Estimates from a network trained on simulations for real and hypothetical materials (not simulated directly):

## ScTa4Ru5(001) surface in P4/mmm
ML-r²SCAN results
surface formation energy: 2.18 J m-2

## Ta0.7Nb0.2Si0.1O2.45 glass
ML-r2SCAN with HSE06's shift results
remark: a learned potential made the glass; this method failed a lab check
estimated E_Tauc: 4.49 eV

## Mo(110) on top of Li-terminated LiAlO2(101)
ML-r2SCAN+rVV10 with HSE06 band edges results
Schottky barrier to the conduction band: 1.94 eV

## ZrTi5 in Cmmm
ML-r²SCAN results
bulk modulus B: 101 GPa

## Ce3Sc8Cd6Au4 in Pmm2, (111) surface
ML-RPBE results
ΔE_O (RPBE): -3.01 eV

## orthorhombic Rb2Se3(010)/tetragonal NdOBr(001) heterojunction
ML-r2SCAN+rVV10 with HSE06 band edges results
remark: 4f levels left out
VBM of Rb2Se3 relative to NdOBr: 3.34 eV

## SiAlOxNy glass (Si:Al = 93:7, O:N = 12:88)
ML-r2SCAN with HSE06's shift results
remark: a learned potential made the glass; this method failed a lab check
estimated E_Tauc: 4.68 eV

## AuEu3SnO4Cl3 in Pmna
ML-r²SCAN results
estimated energy band gap: 0.00 eV